A fitted model's guesses for real and hypothetical materials (not simulated directly)

We ran ML-r2SCAN meta-GGA on the (01-18) face of rhombohedral Y2(SO4)3 (yttrium sulfate) (R-3c, #167) (from the bulk band edges) and found that its ionization energy is 8.03 eV.
We ran ML-r2SCAN meta-GGA on amorphous 47.1In2O3-26.5MgO-17.6HfO2-8.8ZnO (mol%) (remark: a learned potential made the glass) and found that its static dielectric constant is 15.9.